* yttrium oxyorthosilicate (Y2SiO5) in C2/c, Mg dopant on an Y site: ML-HSE06 (remark: further charges may be stable) E(0/−1) - E_VBM 1.04 eV
* Cs3GdSc2O6 in C2/m: ML-r2SCAN conduction-band effective mass 0.58 mₑ
* Y2ZrO5 in C2/m: ML-r2SCAN ε∞ (r2SCAN) 4.02
* K2NpF6 in Immm: ML-r2SCAN formation energy per atom -3.65 eV/atom